Estimates from a network trained on simulations

According to ML-r²SCAN, Ti2Cu5Pd6RhAu2 in P4/mmm, no. 123 has an elastic constant (C11) of 242 GPa.
At the ML-r²SCAN level, SrAg2Ir2 in I4/mmm shows an elastic constant (C11) of 168 GPa.
According to ML-r2SCAN+rVV10, Mn(C2H8N2)(C2O4) in C2/m, no. 12 has an elastic constant (C11) of 43 GPa.
According to ML-r2SCAN+U, Ba8Fe2Ru2O13 in C2/m, no. 12 has an elastic constant (C11) of 146 GPa.
At the ML-r2SCAN+rVV10 level, MgZrBi2 in R-3m shows an elastic constant (C11) of 94 GPa.
At the ML-r²SCAN level, ErMnGa in Pnma, no. 62 shows an elastic constant (C11) of 142 GPa.
At the ML-r²SCAN level, MnCuPtSn in F-43m shows an elastic constant (C11) of 145 GPa.
At the ML-r²SCAN level, Hf4Zr3V2Os6 in Amm2 shows an elastic constant (C11) of 346 GPa.
According to ML-r²SCAN, SrRh3Sn2 in P6/mmm, no. 191 has an elastic constant (C11) of 189 GPa.
According to ML-r²SCAN, Sc2ZrRu3Si3 in Amm2, no. 38 has an elastic constant (C11) of 313 GPa.
According to ML-r²SCAN, Y3Sc2Mg2 in Cmmm, no. 65 has an elastic constant (C11) of 66 GPa.
At the ML-r²SCAN level, Ca4As3Ga in Pmm2, no. 25 shows an elastic constant (C11) of 96 GPa.
At the ML-r²SCAN level, AgHfSi2O7 in Cmcm, no. 63 shows an elastic constant (C11) of 257 GPa.
At the ML-r²SCAN level, Sr2Rh3PdSn4 in P-1, no. 2 shows an elastic constant (C11) of 117 GPa.
At the ML-r²SCAN level, Cu2RhSn in P4/mmm, no. 123 shows an elastic constant (C11) of 224 GPa.
At the ML-r²SCAN level, CaYRh4Mo4 in P4/mmm shows an elastic constant (C11) of 275 GPa.
At the ML-r²SCAN level, Ni4Cu2GeSi in P4/mmm, no. 123 shows an elastic constant (C11) of 279 GPa.
At the ML-r²SCAN level, Mg22Zn17Au in P2/m, no. 10 shows an elastic constant (C11) of 97 GPa.
According to ML-r²SCAN, LaBiV2O8 in I-4m2, no. 119 has an elastic constant (C11) of 195 GPa.
At the ML-r²SCAN level, Ti3SnCN in P-3m1 shows an elastic constant (C11) of 332 GPa.
According to ML-r2SCAN+rVV10, Pd(PF6)2 in P-1 has an elastic constant (C11) of 44 GPa.
According to ML-r²SCAN, Rb2SrVB5O12 in P2_1, no. 4 has an elastic constant (C11) of 81 GPa.
According to ML-r²SCAN, MgHf2Rh4Zn in R-3m, no. 166 has an elastic constant (C11) of 297 GPa.
According to ML-r²SCAN, BaY2Zn2Sn2Pd8 in Pnma, no. 62 has an elastic constant (C11) of 145 GPa.
At the ML-r2SCAN+rVV10 level, BaZn3Cd2S6 in P1, no. 1 shows an elastic constant (C11) of 91 GPa.
At the ML-r²SCAN level, Ba5Ga4Sn6 in R-3m, no. 166 shows an elastic constant (C11) of 68 GPa.
At the ML-r²SCAN level, LaN3O9 in Pnma, no. 62 shows an elastic constant (C11) of 45 GPa.
At the ML-r²SCAN level, La2ThS5 in Pnma shows an elastic constant (C11) of 119 GPa.
According to ML-r²SCAN, Y7Mg3Ge8 in P2_1, no. 4 has an elastic constant (C11) of 146 GPa.
At the ML-r²SCAN level, Ta4Ni2Rh7Pt7 in P4/mmm, no. 123 shows an elastic constant (C11) of 414 GPa.
According to ML-r2SCAN+U, La3CoGa2O9 in P-3m1 has an elastic constant (C11) of 348 GPa.
At the ML-r²SCAN level, Tl2Na2IrO4 in P2_1/c, no. 14 shows an elastic constant (C11) of 61 GPa.